Read every value below as a machine-learned estimate of what the stated method would give, not as a calculation or measurement. Some random noise has been added.

Method: estimated r2SCAN; property: solute segregation energy (energy with the dopant at its preferred interface site less that with it in the semiconductor); structure: a single O interstitial at the boundary between Si(001) and a film of amorphous Ga2O3 (remark: an idealized interface; a learned potential made the glass); value: -1.6 eV.
Within the estimated r2SCAN approximation, the interfacial segregation energy (energy at the preferred interface site, taking the semiconductor interior as zero) for an interface between amorphous Ho0.7Si0.3O1.41N0.16 and Ge(001) containing the Ga_Ge substitutional defect (remark: an idealized interface; a learned potential made the glass) takes the value about 0.1 eV.
Evaluating the segregation energy (final minus initial energy as the dopant leaves the semiconductor interior for the best interface site) for one Ag atom in an interstitial position at the plane of contact between NiGe and SiGe(110) (remark: an idealized interface) with estimated r2SCAN gives -2.2 eV.
Modelling the amorphous TiZrO4/Ge(001) heterointerface hosting one As atom in place of a host Ge atom (remark: an idealized interface; a learned potential made the glass) with estimated r2SCAN, one finds that the energy of segregation (dopant at the optimal interface site minus dopant in the semiconductor) is about -0.3 eV.
Within the estimated r2SCAN approximation, the segregation energy (minimum dopant energy over interface sites minus its energy within the semiconductor) for an interface between Sc and Ge(110) containing Si substituting for Ge (remark: an idealized interface) takes the value -0.02 eV.
The estimated r2SCAN number for the segregation energy per atom (most stable interface position minus a position inside the semiconductor) of the Al_i defect placed at the HfN (rock salt)-on-Si(110) interface (remark: an idealized interface) is -2.4 eV.
The estimated r2SCAN number for the minimum segregation energy (interface minus semiconductor interior, at the most favourable site) of interstitial Cr at an interface site in the amorphous HfO2/Si(001) stack (remark: an idealized interface; a learned potential made the glass) is 0.2 eV.
Question: For substitutional B on the Si site at the interface that Si(001) forms with Zr2Ag (remark: an idealized interface), what is the interface segregation energy (lowest-energy interface site minus semiconductor bulk site) in estimated r2SCAN? Answer: -1.37 eV.
Applied to the Fe interstitial at the buried interface of ZrGe-covered Si(111) (remark: an idealized interface), estimated r2SCAN gives the interfacial segregation energy (energy at the preferred interface site, taking the semiconductor interior as zero) as -2.1 eV.
The segregation energy per atom (most stable interface position minus a position inside the semiconductor) obtained with estimated r2SCAN for one C atom in place of a host Si atom placed at the TiB-on-Si(110) interface (remark: an idealized interface) is -0.9 eV.
Estimated r2SCAN solute segregation energy (energy with the dopant at its preferred interface site less that with it in the semiconductor) for a substitutional Ga atom at the junction of HfGe2 (C49) and Si(110) (remark: an idealized interface): -1.09 eV.
